{"compound": "BaCo4Cu9", "space_group": "I4/mcm", "method": "ML-r²SCAN", "resistivity ρ at 300 K [μΩ cm]": 15}
{"compound": "film of GdSi on α-Ga2O3(11-20)", "method": "ML-r2SCAN with HSE06 band edges", "remark": "this method failed a lab check; 4f levels left out", "n-type SBH [eV]": 0.1}